Machine-learning estimates (not first-principles results)

[ML-r2SCAN meta-GGA] Sc3IrMoGa3Ge (P31m): cohesive energy per atom = 4.81 eV atom⁻¹
[ML-r2SCAN meta-GGA] Cu4GaSr (Immm): atomic volume = 16.9 Å³ per atom